Estimates, from a fitted model

# ML-estimated average volume per atom [Å³]; ML-estimated bulk modulus K [gigapascals]; ML-estimated highest phonon frequency [cm⁻¹]; ML-estimated ΔH_f [eV/at.]; ML-estimated thermal conductivity [W m⁻¹ K⁻¹]
YbCo2B2C = 10.46 191 1044 -0.47 17.0
Hg2Ta2O7 = 13.06 172 870 -2.1 1.35
BrC4OCl5N2 = 20.3 8.0 1917 -0.08 1.29
WC4O4F6 = 13.66 11.9 1820 -1.4 1.70
AlCs2F7Zn (space group Imma) = 16.45 40.8 645 -3.3 1.21
Ho3As3Au4 = 21.1 99 195 -0.9 1.40
RbAu3S2 = 26.5 15.0 361 -0.42 0.87
CoMo2H4PO8 = 10.25 69 2287 -1.6 2.62
LaSbHg0.03Au2.97 = 22.2 89 153 -0.63 11.9
As2H6C3SF14 = 12.16 9.8 2381 -1.4 1.00
Na3MoN3 (space group Cc) = 15.28 48.1 928 -0.47 3.98
CuC6N3BrO2 = 16.97 13.6 2295 0.06 2.59
CuGd2Te2O12 = 13.04 111 822 -2.0 3.21
Ba20H20IO12F6 (space group P-1) = 18.98 39.1 1584 -2.1 1.60
RbNbBr4O = 29.2 12.3 695 -1.7 0.52
Sr2CrBiO6 = 15.66 67 824 -2.4 1.54